compound	symmetry	system	method	remark	result
Ba3Ga2Te6	C2/c	(100) surface, from the bulk band edges	ML-r2SCAN+rVV10	-	valence band maximum below the vacuum level 4.51 eV
TiAlScOx glass (Ti:Al:Sc = 54:34:12)	-	-	ML-r²SCAN	a learned potential made the glass	εs 20.2
Au3Sn on amorphous Al2O3	-	-	ML-r²SCAN	a learned potential made the glass; this method failed a lab check	effective workfunction Φ_eff 4.54 eV
cubic NaAuGa	No. 216	-	ML-r²SCAN	-	intrinsic resistivity at 300 K 21.2 μΩ-cm